# Values estimated by a neural network

1. TaCo3Ni4 in Im-3m, No. 229: ML-r2SCAN shear modulus 88 GPa
2. tetragonal Bi2MgO6 (100)/trigonal SiO2 (10-11) junction, lattice match 3: ML-r²SCAN+rVV10 (remark: this method failed a lab check) work of separation (WoS) 2.3 J/m²
3. SrRh6Si4(11-20) surface in P-6m2, No. 187: ML-r2SCAN E_surf 1.9 J/m²
4. BaAl2 in Fd-3m, No. 227: ML-r2SCAN intrinsic resistivity at 300 K 33 micro-ohm cm
5. PtGaAl4 in I41/amd: ML-r2SCAN plasma frequency 5.6 eV
6. DyPt4In in F-43m: ML-r2SCAN plasma frequency 3.7 eV
7. Ni3CuRu2 in P-3m1, No. 164: ML-r2SCAN shear modulus 103 GPa
8. Ca3YIn2 in Pmc21: ML-r2SCAN intrinsic resistivity at 300 K 120 micro-ohm cm
9. TbOBr(001) surface in P4/nmm, No. 129, from the bulk band edges: ML-r2SCAN (remark: 4f levels left out) VBM depth below vacuum 7.4 eV
10. Gd3ONSe2 in C2/m, No. 12, temperature: 300: ML-r2SCAN lattice contribution to the thermal conductivity at 300 K (directional average, single isotope per element, r2SCAN + BTE) 4 W/mK
11. Nb2Mn3Fe in P6_3/mmc, No. 194: ML-r2SCAN plasma frequency 1.8 eV
12. Pr2IrZn in P2_1/m, No. 11: ML-r2SCAN (remark: without LO-TO splitting) ω_max(Γ) 171 1/cm